ML estimates for possibly hypothetical materials (not calculations)

We ran ML-r2SCAN on Pb2GaSbO6 in R3 and found that its energy of formation is -1.6 eV/atom.

We ran ML-r²SCAN+rVV10 on monolayer WSSe (Se side down) on Os(10-10) and found that its unrelaxed work of separation is 1.4 J/m².

When GaN/In0.125Al0.25Ga0.625N on Cd0.24Zn0.76O(10−10) is calculated with ML-HSE06 with spin–orbit coupling (remark: this method failed a lab check), the hole barrier from the first layer into the second is 0.1 eV.

We ran ML-r²SCAN+rVV10 on bilayer HgCdAsBr (remark: this method failed a lab check) and found that its work of separation is 0.36 J/m².

We ran ML-r²SCAN+rVV10 on the (0001) face of Ge6Sb3N in R3m and found that its surface energy is 0.2 J/m2.

When La2OsO5 in I4/m is calculated with ML-HSE06 (remark: without LO-TO splitting), the top optical phonon is 760 cm-1.

We ran ML-r²SCAN+rVV10 with HSE06 band edges on GaS(0001) on top of LaAsTe(001) and found that its valence offset (film less substrate) is -1.9 eV.

When LaPd4In6 in P-6m2 is calculated with ML-r2SCAN, the estimated band gap is 0.0 eV.

We ran ML-HSE06 on S on Sr's site in SrAl2Si3S10 in P4/mcc (remark: further charges may be stable) and found that its transition level above valence band (0/-1) is 2.0 eV.

We ran ML-r2SCAN on the (100) face of Ni8Ir2Sn in C2/m and found that its work function is 4.6 eV.

We ran ML-r2SCAN on Ag2Ru3Mn3 in P4mm and found that its bulk modulus is 135 GPa.

When LaSiNi14SbPt2 in R3m is calculated with ML-LDA, the bulk modulus is 211 GPa.

When Y2MgBeSe5 in Cmc21 is calculated with ML-r2SCAN, the hole mass is 0.7 m_e.

We ran ML-r²SCAN+rVV10 on the Si–Te antisite pair in Ga2SiTe in I-42d (charge: 0) and found that its energy to exchange two nearby atoms is 0.7 eV.

We ran ML-r2SCAN on NbSi2 on a c-BN(001) substrate and found that its interface energy is 4.3 J/m².

When Ca3LaB4Pt8 in P-1 is calculated with ML-r2SCAN (remark: without LO-TO splitting), the top optical phonon is 722 cm-1.